| Crystal | Theory | Remark | Young modulus [GPa] |
|---|---|---|---|
| Fe₄₇B₄₀Hf₁₃ glass | ML-r²SCAN | a learned potential made the glass; the modulus is about 15% above a fully relaxed glass's | 205 |
| Te₄₂Ge₃₈Se₂₀ glass | ML-r²SCAN+rVV10 | a learned potential made the glass | 22.4 |
| SiO₂-CaO-Nb₂O₅ glass (42.9 mol% CaO and 4.7 mol% Nb₂O₅, balance SiO₂) | ML-r²SCAN+rVV10 | a learned potential made the glass | 69 |
| amorphous Ge21As20Te43Se16 | ML-r²SCAN+rVV10 | a learned potential made the glass | 19.9 |
| amorphous C44W30Ge26 oxide | ML-r²SCAN+rVV10 | a learned potential made the glass | 35.2 |
| amorphous P69B16Fe15 oxynitride with 50% N | ML-r²SCAN+rVV10 | a learned potential made the glass | 119 |
| amorphous Mg89Ag11 oxynitride with 50% N | ML-r²SCAN+rVV10 | a learned potential made the glass | 107 |
| Mg₅₃N₂₄C₁₂B₁₁ glass (2.537 g/cm3) | ML-r²SCAN+rVV10 | a learned potential made the glass | 120 |
| Si₀.₈₁Y₀.₁₄Al₀.₀₅O₀.₈N₀.₇₄ glass | ML-r²SCAN+rVV10 | a learned potential made the glass | 148 |
| ZrO₂-Al₂O₃-HfO₂-SiO₂ glass (30.4 mol% HfO₂, 17 mol% Al₂O₃ and 15.2 mol% SiO₂, balance ZrO₂) | ML-r²SCAN+rVV10 | a learned potential made the glass | 132 |
| Se₆₅Te₂₅Ti₁₀ glass | ML-r²SCAN+rVV10 | a learned potential made the glass | 17.6 |
| glassy Al₆₇Fe₂₈Nb₅ | ML-r²SCAN | a learned potential made the glass; the modulus is about 15% above a fully relaxed glass's | 128 |